We used a machine-learned model to estimate what the named method would give for every value below; these are not calculations or measurements. Some random noise has been added.

The pair dissociation energy (energy needed to split the neutral pair into isolated neutral defects) that ML-predicted HSE06 assigns to As on a host lattice site next to Zr at a site normally held by Ge in Ge is 0.96 eV.
The ML-predicted HSE06 data give the pair binding energy (neutral charge states, negative if unbound) for Be on the Ge sublattice immediately neighbouring the Hf-on-Si substitution in SiGe (F-43m) as about 1.2 eV.
The binding energy (neutral pair relative to its separate neutral parts, positive if bound) that ML-predicted HSE06 assigns to SiGe containing one W atom in an interstitial position and Br substituting for Si as nearest neighbours is about 1.47 eV.
The entry for the complex formed when the W interstitial joins the vacancy-centred Al3V cluster in Si (Fd-3m) records the ML-predicted HSE06 interstitial detachment energy (cost of moving the added interstitial far from the cluster, all species neutral) as about 2.92 eV.
The entry for the defect in silicon made by adding an interstitial N atom to a dopant-vacancy complex of composition NV records the ML-predicted HSE06 capture energy (drop in energy on adding one neutral interstitial to the neutral cluster) as 4.3 eV.
Note that the ML-predicted HSE06 attachment energy (one extra neutral interstitial joining a neutral cluster, positive if bound) for an extra Hf atom between lattice sites bound to a monovacancy with one As substituted in its first shell in silicon is 3.2 eV.
System: a vacancy with two Se and one P on neighbouring lattice sites in germanium; functional: ML-predicted HSE06; total binding energy (fully separated minus clustered, neutral charge states throughout): 5.9 eV.
Turning to one Mn atom in an interstitial position attached to a vacant site bordered by two P in substitutional positions in germanium, the ML-predicted HSE06 incremental binding energy (separate cluster and interstitial minus the combined complex, all neutral) amounts to 4.1 eV.
The ML-predicted HSE06 value of the binding energy of the added interstitial for an interstitial Ru atom trapped by a vacancy with one Te on neighbouring lattice sites in Ge (Fd-3m) (remark: all defects neutral) is 3.0 eV.
We consider Mo substituting for Ge next to the Hf-on-Ge substitution in Ge (Fd-3m), for which the ML-predicted HSE06 neutral-state binding energy is 1.2 eV.
Note that the ML-predicted HSE06 binding energy (drop in energy from two distant neutral defects to one neutral pair) for Cu substituting for Ge as a nearest neighbour of the Ni_Si substitutional defect in SiGe, ordered as zinc blende (the real alloy is random) is 0.4 eV.
For the nearest-neighbour pair of a single Hf interstitial and a single Na interstitial in Si (Fd-3m), the neutral-pair binding energy at the ML-predicted HSE06 level of theory is 0.7 eV.
Property: total cluster binding energy; system: the dopant-decorated vacancy MgSb2V in Si (remark: all defects neutral); ML-predicted HSE06 value: 5.3 eV.
Within ML-predicted HSE06, the pair binding strength (energy by which the neutral pair lies below its separate neutral constituents) for the nearest-neighbour pair of As occupying one Si site and Re occupying one Ge site in SiGe comes to 1.4 eV.
